Machine-learning estimates, not calculations

{"formula": "low quartz (SiO2)", "case": "complex of F at an interstitial site and the Se-on-O substitution at nearest-neighbour separation", "xc": "ML-predicted HSE06", "binding energy (positive if they attract) (Se_O(0) + F_i(-1) → Se_O–F_i(-1)) [eV]": 0.51}
{"formula": "diamond cubic Si", "case": "interstitial Fe and Bi substituting for Si side by side", "xc": "ML-predicted HSE06", "binding energy (positive if they attract) (between neutral defects) [eV]": 0.09}
{"formula": "4H-SiC", "case": "nearest-neighbor pair of Ti on the C site and Ge on the Si site", "xc": "ML-HSE06", "defect-pair binding energy for Ge_Si(0) + Ti_C(+1) → Ge_Si–Ti_C(+1) [eV]": 0.2}
{"formula": "monoclinic HfO2", "case": "Al on Hf's site next to Be on Hf's site", "xc": "ML-HSE06", "binding energy (positive if they attract) (Al_Hf(0) + Be_Hf(0) → Al_Hf–Be_Hf(0)) [eV]": 1.5}
{"formula": "monoclinic ZrO2", "sg": "P21/c", "case": "nearest-neighbour configuration of substitutional Hf on the Zr site and interstitial C", "xc": "estimated HSE06", "binding energy (positive if they attract) (Hf_Zr(0) + C_i(-1) → Hf_Zr–C_i(-1)) [eV]": 0.04}
{"formula": "CuAu-I ordered InGaAs2", "sg": "P-4m2", "case": "scandium in place of one gallium atom paired with tin replacing a gallium atom, an ordered alloy", "xc": "estimated HSE06", "fixed-charge binding energy (q = +1) [eV]": -0.02}
{"formula": "α-Al2O3", "case": "interstitial Ni next to interstitial Ni", "xc": "estimated HSE06", "binding energy of the complex formed via Ni_i(+1) + Ni_i(+2) → Ni_i–Ni_i(+3) [eV]": -0.65}
{"formula": "wurtzite GaN", "sg": "P63mc", "case": "S on N's site next to interstitial Cu", "xc": "surrogate HSE06", "charge-neutral pair binding energy [eV]": 0.91}
{"formula": "bixbyite In2O3", "sg": "Ia-3", "case": "Fe on In's site next to W on In's site", "xc": "surrogate HSE06", "E_B (neutral) [eV]": 1.53}
{"formula": "β-Ga2O3", "case": "titanium atom occupying a gallium site paired with an extra, interstitial lithium atom", "xc": "ML-estimated HSE06", "binding energy at E_F = mid-gap [eV]": -0.38}
{"formula": "diamond-cubic Ge", "sg": "Fd-3m", "case": "substitutional B on the Ge site next to a single Mn atom replacing Ge", "xc": "ML-estimated HSE06", "binding energy (positive if they attract) (B_Ge(-1) + Mn_Ge(+1) → B_Ge–Mn_Ge(0)) [eV]": 0.33}
{"formula": "crystalline InGaZnO4, with Ga and Zn ordered in rows", "case": "Ca on Ga's site next to Si on Ga's site", "xc": "ML-predicted HSE06", "binding energy (positive if they attract) (Fermi level at the valence band's top) [eV]": 0.19}